cubic Nb-Sn-Ru-Rh compound NbSnRuRh (#216), (331) surface / ML-r²SCAN / γ_surf 1.60 J m⁻²
amorphous In10Ge5Te85 / ML-r2SCAN with HSE06's shift (remark: a learned potential made the glass; this method failed a lab check) / predicted optical gap E_opt from Tauc extrapolation 0.58 eV
orthorhombic strontium terbium selenide SrTb2Se4 (#62) / ML-r2SCAN+rVV10 / CBM effective mass 0.50 mₑ
CsTl2GaF6 (R-3m), F on Cs's site / ML-DD-RSH-CAM (remark: further charges may be stable) / charge-state transition level (+/0) referenced to the VBM 2.07 eV
Hf3ZrO8 (P-1), (102) surface, from the bulk band edges / ML-r²SCAN / ionization energy 6.34 eV
tetragonal LaOF(101)/hexagonal WSe2(0001) / ML-r2SCAN+rVV10 with HSE06 band edges / valence-band offset (LaOF minus WSe2) -1.62 eV
B–Al–O–N glass (24.4 at.% B, 18.4 at.% Al, 43.5 at.% O and 13.7 at.% N) / ML-r2SCAN+rVV10 (remark: a learned potential made the glass) / energy of formation -2.35 eV per atom
Pb2PtO6 (Pnnm), (010) surface / ML-r²SCAN / γ_surf 0.97 J m⁻²
monoclinic Ba-Ag-Ga compound Ba2Ag2Ga3 (#12) / ML-r²SCAN / electrical resistivity at 300 K 62 uOhm cm
monoclinic SrAsS (#8) / ML-r2SCAN and r2SCAN+rVV10 / static dielectric constant κ 12.2
SrZr0.75Sn0.25O3/SrSnO3 on La0.5Bi0.5Al0.5Sc0.5O3(001) / an ML model of a dielectric-dependent hybrid with spin–orbit coupling (remark: this method failed a lab check) / conduction-band offset (SrSnO3 minus SrZr0.75Sn0.25O3) -1.90 eV
triclinic lithium cobalt vanadium oxide Li5Co2VO8 (#1) / ML-r2SCAN+U / effective mass of a hole (m*h) 8.1 mₑ